Surrogate-model predictions

At the ML-r2SCAN+rVV10 level, Ag(001) on Al₂O₃(112̄0) (corundum structure) (remark: this method failed a lab check: a work of adhesion's change between two substrates) shows a separation work of 0.85 J m-2.